Estimates for ideal, clean interfaces

surrogate r2SCAN+rVV10 run on Pnma Ni3B(010) on F-43m VFeSb(110) (remark: this method failed a lab check: work of separation) finished: work of separation = 4 J m⁻²
surrogate r2SCAN+rVV10 run on Fm-3m NdSb(100) on Fm-3m RbBr(100) (remark: this method failed a lab check: work of separation) finished: work of separation = 0.2 J m⁻²
surrogate r2SCAN+rVV10 run on Sn(100)/HfSiO4(110) interface (remark: this method failed a lab check: work of separation) finished: work of separation = 0.4 J m⁻²
surrogate r2SCAN+rVV10 run on RbHoSe2(0001)/hexagonal CdS(0001)A interface finished: work of separation = 0.3 J m⁻²
surrogate r2SCAN+rVV10 run on Immm V3B4(001) on I4/mmm ZrAl3(101) finished: work of separation = 4 J m⁻²
surrogate r2SCAN+rVV10 run on BaNb7O9(001)/TbHg(100) interface finished: work of separation = 2.2 J m⁻²
surrogate r2SCAN+rVV10 run on P63/mcm Zr5Al3C(10-10) on Fm-3m TbAs(100) finished: work of separation = 1.8 J m⁻²
surrogate r2SCAN+rVV10 run on Fm-3m Co2MnGa(100) on Pm-3m NbIr3(111) finished: work of separation = 5.4 J m⁻²
surrogate r2SCAN+rVV10 run on Cmcm HfGe2(010) on Fm-3m Ar(111) (remark: this method failed a lab check: work of separation) finished: work of separation = 0.2 J m⁻²
surrogate r2SCAN+rVV10 run on R32 Ni3Se2(10-11) on F-43m GaAs(100) (remark: this method failed a lab check: work of separation) finished: work of separation = 0.7 J m⁻²
surrogate r2SCAN+rVV10 run on TiN(100)/CuAlS2(110) interface (remark: this method failed a lab check: work of separation) finished: work of separation = 0.8 J m⁻²
surrogate r2SCAN+rVV10 run on Cs2PtCl6(111)/Sb2Te3(0001) interface finished: work of separation = 0.2 J m⁻²
surrogate r2SCAN+rVV10 run on InGaSb2(112) [zincblende (110)]/Cu2GeS3(010) interface finished: work of separation = 0.6 J m⁻²
surrogate r2SCAN+rVV10 run on Ta2C(0001)/BaNb7O9(001) interface finished: work of separation = 2 J m⁻²
surrogate r2SCAN+rVV10 run on Pd3Te2(021)/Lu2Si2O7(110) interface (remark: this method failed a lab check: work of separation) finished: work of separation = 0.6 J m⁻²
surrogate r2SCAN+rVV10 run on Fm-3m TaC(100) on F-43m InSb(111)A (remark: this method failed a lab check: work of separation) finished: work of separation = 0.8 J m⁻²